Values estimated by a neural network for materials that may not exist (not simulated directly).

Calculations on a FeB2O4(100) slab (I-42d, no. 122) with ML-DFT-r2SCAN yield an ionization potential of 4.80 eV.

Calculations on the (110) surface of barium scandium molybdenum oxide (Ba2ScMoO6) (C2/c, no. 15) with ML-r2SCAN+rVV10 yield an ionization potential of 2.73 eV.

With ML-DFT-r2SCAN, we obtain for a CrGaPO4(210) slab (Pna21, no. 33) an ionization potential of 4.68 eV.

With ML-DFT-r2SCAN, we obtain for the (110) surface of calcium lutetium oxide (Ca3Lu2O6) (C2/m, no. 12) an ionization potential of 4.43 eV.

With ML-r2SCAN+rVV10, we obtain for a Cd3TeSe2(11-20) slab (P3m1, no. 156) an ionization potential of 5.69 eV.

Calculations on the (001) surface of lithium titanium oxide (Li6Ti2O7) (P-1, no. 2) with ML-r2SCAN+rVV10 yield an ionization potential of 5.08 eV.

With ML-DFT-r2SCAN, we obtain for the (110) surface of Cu3Sn2Si3P6 (I-43m) an ionization potential of 5.06 eV.

Calculations on the (011) surface of copper cadmium indium selenide (Cu2CdIn2Se5) (C2221, no. 20) with ML-DFT-r2SCAN yield an ionization potential of 5.16 eV.